crystal  symmetry  case  theory  remark  result
orthorhombic Sn<sub>3</sub>ZnN<sub>6</sub>  Cmc2<sub>1</sub>  -  ML-DFT-HSE06  -  predicted energy gap 1.19 eV
amorphous Nb37Se46Te17  -  -  ML-r2SCAN+rVV10  a learned potential made the glass  dens. 5.61 g/cm^3
orthorhombic ordered MgTe<sub>0.25</sub>Se<sub>0.75</sub>  Pmm2  at a temperature of 300 K  ML-r2SCAN+rVV10  -  lattice thermal conductivity κ<sub>l</sub> in the absence of isotopic disorder 13.1 W/m·K
Pt2TeS6  P-31m  (11-21) surface  ML-RPBE  -  E<sub>ads</sub>(H) from RPBE -0.19 eV
monoclinic CoAgSrF<sub>6</sub>  C2/c  -  ML-r2SCAN+U and HSE06  -  static dielectric constant κ 7.7
orthorhombic SnZn<sub>5</sub>La<sub>12</sub>  Immm  -  ML-DFT-r2SCAN  -  plasma energy ħω_p 1.69 eV
cubic TaCa<sub>6</sub>O<sub>8</sub>  Fm-3m  neutral O-site vacancy, O-rich  ML-DFT-r2SCAN  -  formation enthalpy 6.64 eV
monoclinic Ni<sub>2</sub>Th<sub>2</sub>C<sub>3</sub>  C2/m  -  ML-DFT-r2SCAN  -  shear modulus of elasticity 65 GPa